Properties predicted by machine learning for possibly hypothetical materials (not calculations):

Formula	Symmetry	System	Method	Remark	Transition level above valence band (+1/0) [eV]
tritin tetranitride	Fd-3m, #227	S(N)	ML-r2SCAN with HSE06 band edges	further charges may be stable	1.7
Ba2Zr7O16	R-3	Cr on Zr's site	ML-r2SCAN with HSE06 band edges	further charges may be stable	1.8
C14H24Cu2O18	P-1, #2	C(H)	ML-r2SCAN with HSE06 band edges	further charges may be stable	1.9
Rb3IO5	Cmcm, #63	V(O)	ML-DD-RSH-CAM	further charges may be stable	3.3